Neural-network predictions for materials that may not exist:

[ML-HSE] RbLi3SiO4 (I4_1/a), lithium vacancy defect (remark: further charges may be stable): transition level above valence band (0/-1) = 0.88 eV
[an ML model of an optimally tuned hybrid with spin-orbit coupling] Li2Ca11Si4S14 (P-3m1): predicted band gap = 1.91 eV
[ML-r²SCAN] DyCoC (P4_2/mmc), (112) face: surface energy = 1.92 J/m2
[ML-r²SCAN] La2Ru3 (Cmcm), (010) surface: adsorption energy of H by r2SCAN = -0.81 eV
[ML-r²SCAN] Zr5Sn3P (P6_3/mcm), neutral zirconium vacancy defect, Zr-rich conditions: formation energy = 2.65 eV
[ML-GGA-PBEsol] Mo5Ta2O2 (Imma): predicted band gap = 0.00 eV
[ML-r²SCAN] SrIn6Sn5 (Immm): bulk modulus = 40.7 GPa
[ML-r²SCAN] CaDyCuSe3 (Pnma): bulk modulus = 54 GPa
[ML-r2SCAN+rVV10] FrCs7Pu4H16Cl8 (P-1): mean electron effective mass = 26.1 m_e
[ML-r²SCAN] La4CuZn3 (P4/mmm): shear modulus = 23.5 GPa
[ML-r2SCAN with hybrid band edges] Y0.7Sr0.3O1.35/4H-SiC insulator-semiconductor interface (remark: a learned potential made the glass; this method failed a lab check): electron barrier = -0.28 eV
[ML-HSE] amorphous Ga11Si7As27S55 (remark: a learned potential made the glass): predicted gap without tail states = 2.49 eV
[ML-r2SCAN+rVV10] KBaVO4 (P2_1/m): mean electron effective mass = 5.0 m_e
[ML-r2SCAN+rVV10 with HSE06 band edges] monolayer BiOCl on TiN(110) (remark: this method failed a lab check): electron barrier = -0.41 eV
[ML-r2SCAN+U] Ba3Mg2U2CO12 (P1): mean electron effective mass = 26.5 m_e
[ML-r²SCAN] ScP contact to AlGaN2(000-1): interface energy = 0.87 J/m²
[ML-r2SCAN+rVV10 with HSE06 band edges] Os(0001) on Li2CO3(001) (zabuyelite structure): electron barrier = 4.59 eV
[ML-r2SCAN+rVV10 with HSE06 band edges] fcc Cu(100)/orthorhombic SrCaGe(100), fit 3 (remark: this method failed a lab check): electron barrier = 0.39 eV
[ML-r2SCAN+rVV10] Ba5AlAt5 (P-42c), (110) surface: surface energy = 0.31 J/m2
[ML-r2SCAN+rVV10] I4/mmm NbPd3(112) on P3221 SiO2(01-11), fit 3 (remark: this method failed a lab check): work of separation = 1.94 J/m²
[an ML model of a dielectric-dependent hybrid with spin–orbit coupling] YxBi1−xScO3 (x = 0.5)/CaHfxTi1−xO3 (x = 0.25) grown on SrZrO3(001) (remark: this method failed a lab check): electron barrier from the first layer into the second = -1.06 eV
[ML-HSE06 with spin–orbit coupling] Hg0.25Zn0.625Cd0.125S/In0.25Ga0.75P on GaAs(001) (remark: this method failed a lab check): hole barrier from the first layer into the second = -0.74 eV
[ML-DD-RSH-CAM] ScAlCO (P6_3mc), fluorine-for-carbon substitution (remark: further charges may be stable): transition level above valence band (0/-1) = 2.70 eV
[ML-r2SCAN+rVV10] amorphous Ga92Zn5Sn3 oxide (remark: a learned potential made the glass): density = 5.32 g/cm³